Compound; Symmetry; Theory; Remark; Result
Pm-3m K3OI(100) on R-3m AgScO2(01-12), fit 2; -; ML-r2SCAN+rVV10 with HSE06 band edges; -; barrier height for holes going from K₃OI to AgScO₂ 0.48 eV
InBaLiSb₂; I-4m2; ML-DFT (r2SCAN); without LO-TO splitting; ω_max(Γ) 308 cm^-1